Estimates, from a fitted model

For each compound: ML-estimated work function [eV]; ML-estimated highest optical mode frequency [cm⁻¹]
SbTeCl 5.2 224
BaMn$_{2}$P$_{2}$O$_{8}$ [No. 142] 4.4 1126
Sb$_{1.02}$Bi$_{0.98}$Te$_{3}$ 5.1 152
PdCuO$_{2}$ (palladium copper oxide) [No. 166] 5.7 654
Be$_{12}$Cr intermetallic 4.9 810
CsAs$_{2}$Ru$_{2}$ 1.9 320
Ca(SmSe2)2 4.3 215
Y5B3 3.2 485
Ge$_{2}$S 5.0 325
La$_{0.75}$Yb$_{0.25}$B$_{5.86}$ (lanthanum ytterbium boride) 2.7 1313
Al8Cl3 4.2 384
CaAl$_{6}$ intermetallic 3.8 363
SrCu$_{3}$O (strontium copper oxide) 3.4 392
Y2TiHg6Au4 4.2 198
Rh$_{0.8}$Ir$_{0.2}$ intermetallic 5.3 229
V$_{0.85}$Rb$_{0.15}$Fe$_{1.1}$Sb (vanadium rubidium iron antimonide) 3.6 322
C$_{0.87}$Nb$_{0.8}$V$_{0.2}$ 3.8 731
Sr$_{3}$AsCl$_{3}$ 3.5 203
CsY6Ru4As2 1.9 266
Cu7Pd3 4.8 242
La$_{0.68}$Sr$_{0.32}$B$_{6}$ (lanthanum strontium boride) 2.5 1169
CdGaSbS 4.7 309
Si$_{2}$PbSH$_{5}$IN$_{6}$ 5.1 3017
SiTi$_{2}$ 3.8 426
B6La0.82Sr0.18 2.5 1184
Zn$_{1.64}$Sn$_{0.36}$N$_{2}$ (zinc tin nitride) [No. 186] 4.6 729
fluorine 6.5 1108
CuBi(SbSe$_{3}$)$_{2}$ 5.3 227
Ba$_{2}$EuMg$_{4}$Fe$_{2}$Sb$_{6}$ 3.5 281
Sm$_{2}$O (samarium oxide) [No. 194] 3.0 295
Lu$_{0.7}$Gd$_{0.3}$ intermetallic 3.2 132
HfZn3Co12Ni3O26 5.5 682